Surrogate-model predictions

LiPb(11-20) on top of NdPdBi(110)
functional: ML-predicted r2SCAN+rVV10
remark: this method failed a lab check: work of separation
work of separation: 1.29 J/m²

CsF(100) on top of KLaS2(10-14)
functional: ML-predicted r2SCAN+rVV10
work of separation: 0.63 J/m²

Pnma PtSi(100) on P63/mmc WB2(0001)
functional: ML-predicted r2SCAN+rVV10
work of separation: 4.33 J/m²

PrH2(110) on top of YMg(110)
functional: ML-predicted r2SCAN+rVV10
work of separation: 1.68 J/m²

Ni3P(110) on top of LiGa(110)
functional: ML-predicted r2SCAN+rVV10
work of separation: 2.22 J/m²

Mo3Ga(110) on top of Mo5Si3(110)
functional: ML-predicted r2SCAN+rVV10
work of separation: 5.14 J/m²

cubic GaN(110) on top of cubic CdSe(110)
functional: ML-predicted r2SCAN+rVV10
work of separation: 1.1 J/m²

W5Si3(101) covered by Nb(110)
functional: ML-predicted r2SCAN+rVV10
remark: this method has passed no lab check, and failed one on pairs that react
work of separation: 4.44 J/m²

Mn2Au(110) on top of AlInAs2(100) [zincblende (110)]
functional: ML-predicted r2SCAN+rVV10
remark: this method failed a lab check: work of separation
work of separation: 1.5 J/m²

ZrGe2(010) on top of Nb3Te4(10-10)
functional: ML-predicted r2SCAN+rVV10
work of separation: 1.94 J/m²

Pd2B(101) on top of LiPb(01-12)
functional: ML-predicted r2SCAN+rVV10
work of separation: 1.91 J/m²

Rb2CaH4(001) on top of Ba3P4(100)
functional: ML-predicted r2SCAN+rVV10
work of separation: 0.36 J/m²

NiS(11-20) on top of Fe(100)
functional: ML-predicted r2SCAN+rVV10
work of separation: 2.91 J/m²

In(110) on top of TaON(100)
functional: ML-predicted r2SCAN+rVV10
remark: this method failed a lab check: work of separation
work of separation: 0.72 J/m²

CuBSe2(110) on top of LiTa3O8(110)
functional: ML-predicted r2SCAN+rVV10
work of separation: 0.48 J/m²

TiN(001) on B-ended W2B(001) (CuAl2 structure)
functional: ML-predicted r2SCAN+rVV10
remark: this method has passed no lab check, and failed one on pairs that react
work of separation: 2.18 J/m²

LaMg2(111) on top of RuAl(100)
functional: ML-predicted r2SCAN+rVV10
work of separation: 4.17 J/m²

IrO2(100) on top of MgWO4(010)
functional: ML-predicted r2SCAN+rVV10
remark: this method failed a lab check: work of separation
work of separation: 1.03 J/m²

Sb(01-15) on top of Bi2O2S(110)
functional: ML-predicted r2SCAN+rVV10
remark: this method failed a lab check: work of separation
work of separation: 0.29 J/m²

Ti3AlN(110) on top of VB2(10-12)
functional: ML-predicted r2SCAN+rVV10
work of separation: 5.11 J/m²

TlI(010) on top of HfS3(001)
functional: ML-predicted r2SCAN+rVV10
work of separation: 0.28 J/m²

Pt3Si(10-1) on top of KAuO2(001)
functional: ML-predicted r2SCAN+rVV10
remark: this method failed a lab check: work of separation
work of separation: 0.55 J/m²

LiC(101) on top of Mg3NF3(100)
functional: ML-predicted r2SCAN+rVV10
work of separation: 0.64 J/m²

P63/mmc Pt2Si3(0001) on P6/mmm YCu5(10-10)
functional: ML-predicted r2SCAN+rVV10
work of separation: 3.14 J/m²